Estimates for ideal, clean interfaces

At the ML-estimated r2SCAN+rVV10 level, A15 W(100) on t-HfO2(001) (remark: this method failed a lab check: work of separation) shows a work of separation of 2.81 J/m².
According to ML-estimated r2SCAN+rVV10, tetragonal Mo5Ge3(110) on tetragonal CuAl2(101) has a work of separation of 3.22 J/m².
At the ML-estimated r2SCAN+rVV10 level, Fm-3m NaCl(100) on Fm-3m LiI(100) shows a work of separation of 0.22 J/m².
At the ML-estimated r2SCAN+rVV10 level, Fd-3m YRh2(111) on Pmmn Cu3Al(100) shows a work of separation of 3.18 J/m².
According to ML-estimated r2SCAN+rVV10, tetragonal NaMgAs(001) on rhombohedral NaLuS2(10-14) has a work of separation of 0.4 J/m².
At the ML-estimated r2SCAN+rVV10 level, cubic TiRu(110) on MoSi2-type OsAl2(001) (remark: this method failed a lab check: work of separation) shows a work of separation of 3.87 J/m².
At the ML-estimated r2SCAN+rVV10 level, cubic Nb3Ge(100) on monoclinic Pt6Si5(001) shows a work of separation of 4.04 J/m².
At the ML-estimated r2SCAN+rVV10 level, Ir(001) on top of YOF(0001) (remark: this method failed a lab check: a work of adhesion's change between two substrates) shows a work of separation of 0.56 J/m².
According to ML-estimated r2SCAN+rVV10, cubic perovskite SrMnO3(100) on sulvanite-type Cu3VSe4(100) has a work of separation of 1.22 J/m².
According to ML-estimated r2SCAN+rVV10, hexagonal TaB2(0001) on cubic CdS(111)A (remark: this method failed a lab check: work of separation) has a work of separation of 2.44 J/m².
At the ML-estimated r2SCAN+rVV10 level, CuZn(110) on TiO2-ended BaTiO3(001) (cubic perovskite structure) (remark: this method failed a lab check: a work of adhesion's change between two substrates) shows a work of separation of 1.1 J/m².
According to ML-estimated r2SCAN+rVV10, cubic YZn(111) on t-HfO2(100) (remark: this method failed a lab check: work of separation) has a work of separation of 1.6 J/m².